Estimates, from a fitted model

# ML-estimated mean atomic volume [Å³]; ML-estimated highest phonon frequency [cm^-1]; ML-estimated Debye temperature [K]; ML-estimated Young's modulus [GPa]; ML-estimated rigidity modulus [gigapascals]
DyNi₂O₅ is 10.57, 695, 464, 189, 71
Sr₁₀H₇IN₂O is 21.5, 874, 277, 61, 25
PBiSn₂O₆ is 16.69, 1012, 241, 49.8, 20
SrPt(AsO₄)₂ is 13.66, 901, 330, 88, 34
Zn₂Co₃H₂₉N₇I₇O₇ is 13.36, 3007, 223, 23.0, 9
SbTeIS3 is 28.8, 364, 158, 26.7, 11
Pr2MgMoO6 is 12.43, 701, 458, 180, 70
Sr₂MgSb₂ (No. 62) is 33.3, 233, 230, 54, 22